Neural-network predictions for possibly hypothetical materials

Calculations on Ba₂SrCa₆ (C2/m, monoclinic) with ML-DFT (r2SCAN) yield a negative of the ratio of the real to the imaginary part of the permittivity at 633 nm of 1.48.

Calculations on CuAu₂O₄ (I4₁/a, tetragonal) with ML-DFT (r2SCAN) yield a c-axis electron effective mass of 3.7 m_0.

With ML-r2SCAN + spin-orbit coupling, we obtain for Nb₂TeO₆ (P4₂/mnm, tetragonal) a r2SCAN-calculated gap including spin-orbit effects of 0.66 eV.

Calculations on BaSiTe₃As₂ (P2₁/c, monoclinic) with ML-r2SCAN+rVV10 and r2SCAN yield an intensity of the strongest IR band of 239 km/mol.